Estimates for ideal, clean interfaces

ML-r2SCAN+rVV10 predicts that FeP$_{2}$(010) (Pnnm) on top of SiO$_{2}$(10-10) (P3$_{2}$21) has a work of separation of 2.23 J/m².